Surrogate-model predictions

HfO2 (Pca21), molybdenum substituting for hafnium next to silicon on the hafnium site
functional: ML-predicted HSE06
remark: shallow levels aren't counted
thermodynamic +1/0 level above the valence band: 3.44 eV

bixbyite In2O3, Ga on In's site next to Re on In's site
functional: ML-HSE06
remark: shallow levels aren't counted
transition level above valence band (+4/+3): 1.34 eV

A-type La2O3, interstitial vanadium complexed with C replacing La
functional: estimated hybrid DFT (HSE06)
remark: shallow levels aren't counted
(2-/0) CTL above the VBM: 3.69 eV

beta-Ga2O3 (C2/m), single C interstitial and substitutional P on the O site on neighbouring sites
functional: ML-estimated HSE06
remark: shallow levels aren't counted
E(+5/+3) − E_VBM: 1.23 eV

quartz-type GeO2, nearest-neighbor pair of yttrium substituting for germanium and phosphorus at an oxygen site
functional: surrogate HSE06
remark: shallow levels aren't counted
ε(+4/+2) − E_V: 1.38 eV

sinoite (Si2N2O), one Ga atom in place of a host Si atom as a nearest neighbour of a single H interstitial
functional: surrogate HSE06
remark: shallow levels aren't counted
location of ε(0/-2) above the valence band edge: 4.77 eV

wurtzite AlN, nearest-neighbour configuration of a single Sn atom replacing Al and a single Li atom replacing Al
functional: ML-predicted HSE06
remark: shallow levels aren't counted
+1/0 level relative to the VBM: 0.67 eV

germanium, interstitial Cr in the first coordination shell of an interstitial H atom
functional: ML-predicted HSE06
remark: shallow levels aren't counted
ε(+1/0) above the valence band maximum: 0.43 eV

zinc-blende InP (F-43m), nearest-neighbor pair of an extra, interstitial Be atom and Mo replacing an In atom
functional: estimated HSE06
remark: shallow levels aren't counted
+3/+2 level relative to the VBM: 0.29 eV

zircon (ZrSiO4), Sc on the Si sublattice immediately neighbouring one C atom in place of a host Zr atom
functional: ML-predicted HSE06
remark: shallow levels aren't counted
transition level above valence band (-4/-5): 6.35 eV

CaF2 (Fm-3m), manganese in place of one calcium atom next to a V_Ca vacancy
functional: surrogate HSE06
remark: shallow levels aren't counted
ε(+2/+1) referenced to the valence band edge: 0.94 eV

zinc-blende GaSb (F-43m), In substituting for Ga paired with K substituting for Ga at nearest-neighbour distance
functional: surrogate HSE06
remark: shallow levels aren't counted
transition level for 0/-1 relative to the VBM: 0.26 eV

HfZrO4 (Pc), La-on-Hf substitution as a nearest neighbour of Cu substituting for Zr, an ordered alloy
functional: ML-predicted HSE06
remark: shallow levels aren't counted
energy of the +1/0 transition above the valence band top: 0.58 eV

2H-WSe2, nearest-neighbor pair of a missing tungsten atom and gallium substituting for tungsten
functional: ML-estimated HSE06
remark: shallow levels aren't counted
transition level for -2/-3 relative to the VBM: 0.95 eV

2H-MoS2 (P63/mmc), nearest-neighbor pair of Ti substituting for Mo and Ta at a Mo site
functional: ML-estimated HSE06
remark: shallow levels aren't counted
(-2/-3) level measured from the valence band maximum: 1.14 eV

α-Al2O3, I on O's site next to N on O's site
functional: ML-predicted HSE06
remark: shallow levels aren't counted
+2/+1 charge-state transition energy above the VBM: 1.61 eV